| Crystal | Method | Result |
|---|---|---|
| film of SiO2 (001) (P43212) on Ba2ZrS4 (110) (I4/mmm) | ML-r²SCAN+rVV10 with HSE06 band edges | VBM of SiO2 relative to Ba2ZrS4 -2.73 eV |
| P-3m1 MgCl2(0001) on Ima2 Ca2Al2O5(010) | ML-r²SCAN+rVV10 with HSE06 band edges | VBM of MgCl2 relative to Ca2Al2O5 -2.28 eV |
| film of BaF2 (111) (Fm-3m) on AlP (111)B (F-43m), lattice match 2 | ML-r²SCAN+rVV10 with HSE06 band edges | VBM of BaF2 relative to AlP -4.72 eV |
| film of CuScO2 (11-20) (P63/mmc) on ScAlO3 (100) (Pnma) | ML-r²SCAN+rVV10 with HSE06 band edges | VBM of CuScO2 relative to ScAlO3 2.35 eV |
| film of Si3Ge (112) (P-4m2) [diamond structure (110)] on AgGaS2 (101) (I-42d) | ML-r²SCAN+rVV10 with HSE06 band edges | VBM of Si3Ge relative to AgGaS2 1.20 eV |
| film of Bi2O3 (010) (P21/c) on La2O2S (01-11) (P-3m1) | ML-r²SCAN+rVV10 with HSE06 band edges | VBM of Bi2O3 relative to La2O2S -0.10 eV |
| film of CaMg2As2 (10-11) (P-3m1) on HfO2 (001) (P42/nmc) | ML-r²SCAN+rVV10 with HSE06 band edges | VBM of CaMg2As2 relative to HfO2 4.64 eV |
| film of BeO (11-20) (P63mc) on CaGe2O5 (10-1) (P-1) | ML-r²SCAN+rVV10 with HSE06 band edges | VBM of BeO relative to CaGe2O5 -0.27 eV |